| compound | space group | system | method | remark | defect formation energy at mid-gap under the most favorable growth conditions [eV] |
|---|---|---|---|---|---|
| Ba4NaGe2ON5 | #2 | S on the N site (S_{N}) | an ML model of the study of a defect (r²SCAN, against HSE06's band edges, with one trapped carrier's self-interaction removed) | further charges may be stable | 2.14 |